Surrogate-model predictions

{"formula": "monoclinic HfO2", "sg": "P21/c", "case": "N on O's site next to interstitial Be", "xc": "surrogate HSE06 hybrid DFT", "remark": "shallow levels aren't counted", "transition level above valence band (+6/+5) [eV]": 0.99}
{"formula": "4H-silicon carbide", "case": "As_Si–Li_i center", "xc": "surrogate HSE06 hybrid DFT", "binding energy (positive if they attract) (between neutral defects) [eV]": 1.06}